Estimated by a model fitted to DFT

## Pm-3m BaNbO3(100) on I-4 Zr3Te(110)
ML-predicted r2SCAN+rVV10 results
interfacial work of separation: 3.01 J/m^2

## cubic LiZn(100) on anti-ThCr2Si2-type Gd₂BiO₂(001)
ML-predicted r2SCAN+rVV10 results
interfacial work of separation: 1.79 J/m^2

## Pmmn Cu3Al(100) on Fm-3m InTe(111)
ML-predicted r2SCAN+rVV10 results
interfacial work of separation: 1.43 J/m^2

## P3121 GeO2(10-11) on Pmmn CrSBr(001)
ML-predicted r2SCAN+rVV10 results
interfacial work of separation: 0.25 J/m^2

## defect chalcopyrite ZnIn₂Te₄(001) on cubic BaZrO₃(100)
ML-predicted r2SCAN+rVV10 results
interfacial work of separation: 0.88 J/m^2

## CsCl-type VTc(100) on orthorhombic PdGe(011)
ML-predicted r2SCAN+rVV10 results
interfacial work of separation: 3.4 J/m^2

## Pnnm FeSe2(101) on Immm Rb2PtS2(011)
ML-predicted r2SCAN+rVV10 results
interfacial work of separation: 0.43 J/m^2

## face-centered cubic Pt(111) on CsCl-type HoMg(100)
ML-predicted r2SCAN+rVV10 results
interfacial work of separation: 4.75 J/m^2

## hexagonal YCu₅(101̄0) on rhombohedral MgCN₂(011̄2)
ML-predicted r2SCAN+rVV10 results
remark: this method failed a lab check: work of separation
interfacial work of separation: 1.08 J/m^2

## ε-Ni₃N(0001) on TiSi₂(001) (Fddd)
ML-predicted r2SCAN+rVV10 results
interfacial work of separation: 4.93 J/m^2

## α-Al(110) on pyrite-type PdAs₂(110)
ML-predicted r2SCAN+rVV10 results
interfacial work of separation: 1.91 J/m^2

## K(110)/ZrO₂(100) (polar orthorhombic hafnia structure) interface
ML-predicted r2SCAN+rVV10 results
remark: this method failed a lab check: a work of adhesion's change between two substrates
interfacial work of separation: 0.76 J/m^2

## cubic LaPd₃(110) on cubic LaPb₃(110)
ML-predicted r2SCAN+rVV10 results
interfacial work of separation: 2.31 J/m^2

## Pm-3m TmIn3(100) on F-43m SiC(100)
ML-predicted r2SCAN+rVV10 results
remark: this method failed a lab check: work of separation
interfacial work of separation: 3.73 J/m^2

## TiSi₂(111) (Fddd) on cubic PtAl(100)
ML-predicted r2SCAN+rVV10 results
interfacial work of separation: 2.61 J/m^2

## I4/mcm V5Si3(100) on Pm-3m AuZn(110)
ML-predicted r2SCAN+rVV10 results
interfacial work of separation: 3.25 J/m^2